# Values estimated by a neural network for materials that may not exist (not first-principles results)

At the ML-HSE06 level, ErAl3B4O12 [#155] shows a high-frequency dielectric constant ε∞ of 3.00.
At the ML-HSE06 level, NbAlO3 [#148] shows a high-frequency dielectric constant ε∞ of 6.25.